Values estimated by a neural network for possibly hypothetical materials.

We ran ML-DFT (r2SCAN) on the (203) facet of CaSb₂Te₄ (P1̄) (from the bulk band edges) and found that its ionization energy is 4.86 eV.
When the (111) facet of Ba₃Al₂Ga₄Te₁₂ (P4/nbm) (from the bulk band edges) is calculated with ML-hybrid DFT (HSE06), the ionization energy is 5.41 eV.
When the (100) facet of CsCoF₃ (P2₁) (from the bulk band edges) is calculated with ML-DFT (r2SCAN), the ionization energy is 4.55 eV.
When the (012) facet of CdSbO₂Cl (P2₁/m) (from the bulk band edges) is calculated with ML-hybrid DFT (HSE06), the ionization energy is 6.84 eV.
We ran ML-hybrid DFT (HSE06) on the (101̄) facet of CaTaF₇ (P2₁/m) (from the bulk band edges) and found that its ionization energy is 11.31 eV.
We ran ML-r2SCAN+U on the (102̄) facet of MnZn₂Cr₃Rh₃O₁₂ (P2₁/c) (from the bulk band edges) and found that its ionization energy is 4.80 eV.
When the (011̄1) facet of GeSi₇O₁₆ (P3₁21) (from the bulk band edges) is calculated with ML-r2SCAN+U, the ionization energy is 8.59 eV.
When the (100) surface of C6H4N2O (P21/c) (from the bulk band edges) is calculated with ML-hybrid DFT (HSE06), the ionization energy is 5.91 eV.
We ran ML-hybrid DFT (HSE06) on the (110) facet of La₂Fe₂S₅ (Cmc2₁) (from the bulk band edges) and found that its ionization energy is 5.17 eV.
When the (110) facet of Cu₂O(SeO₄) (I4mm) (from the bulk band edges) is calculated with ML-DFT (r2SCAN), the ionization energy is 7.07 eV.
When the (011̄2) facet of CuIrO₂ (R3̄m) (from the bulk band edges) is calculated with ML-hybrid DFT (HSE06), the ionization energy is 5.56 eV.
We ran ML-DFT (r2SCAN) on the (001) surface of Cd2Ti4O9F2 (C2/m) (from the bulk band edges) and found that its ionization energy is 7.15 eV.
We ran ML-hybrid DFT (HSE06) on the (301̄) facet of ZnP₄O₁₁ (P2₁/c) (from the bulk band edges) and found that its ionization energy is 10.32 eV.
We ran ML-hybrid DFT (HSE06) on the (001) facet of NdCrSe₃ (Pnma) (from the bulk band edges) (remark: 4f levels left out) and found that its ionization energy is 4.79 eV.
We ran ML-r2SCAN+U+rVV10 on the (100) facet of PtTiCl₆ (Fdd2) (from the bulk band edges) and found that its ionization energy is 7.31 eV.
When the (001) facet of C₇H₁₀FO₇PS (P1̄) (from the bulk band edges) is calculated with ML-DFT (r2SCAN), the ionization energy is 6.54 eV.
When the (101̄) facet of K₃NaLi₂Al₂F₁₂ (P2₁/c) (from the bulk band edges) is calculated with ML-hybrid DFT (HSE06), the ionization energy is 9.42 eV.
We ran ML-hybrid DFT (HSE06) on the (010) facet of Rh2O3(II)-type In₂O₃ (from the bulk band edges) and found that its ionization energy is 7.86 eV.
We ran ML-hybrid DFT (HSE06) on the (011) facet of ZnCuTa₂O₇ (Immm) (from the bulk band edges) and found that its ionization energy is 8.03 eV.
When the (21̄1̄6) facet of Fe₂InIrO₆ (R3) (from the bulk band edges) is calculated with ML-DFT (r2SCAN), the ionization energy is 5.33 eV.
We ran ML-hybrid DFT (HSE06) on the (110) surface of Li2CdZrF8 (I-4) (from the bulk band edges) and found that its ionization energy is 10.71 eV.
We ran ML-hybrid DFT (HSE06) on the (101) facet of TcOS (P4/nmm) (from the bulk band edges) and found that its ionization energy is 6.05 eV.
We ran ML-hybrid DFT (HSE06) on the (001) facet of ZrMo₆S₈ (P1̄) (from the bulk band edges) and found that its ionization energy is 5.28 eV.
We ran ML-r2SCAN+rVV10 on the (001) facet of Sc₂GeSe₅ (I222) (from the bulk band edges) and found that its ionization energy is 6.05 eV.